Surrogate-model predictions

{"formula": "cubic PaIr3(100)/cubic KNiF3(100)", "xc": "ML-r²SCAN+rVV10", "remark": "this method failed a lab check: work of separation", "work of separation [J/m²]": 1.7}
{"formula": "Cmcm ZrSi2(010) on Pa-3 MgTe2(100)", "xc": "ML-r²SCAN+rVV10", "remark": "this method failed a lab check: work of separation", "work of separation [J/m²]": 2.1}